Estimates for ideal, clean interfaces

| Compound | Method | Work of interfacial separation [J/m^2] |
|---|---|---|
| monoclinic ScTaO$_4$(110) on a ferroelectric orthorhombic HfO$_2$(100) substrate | surrogate r2SCAN+rVV10 | 2 |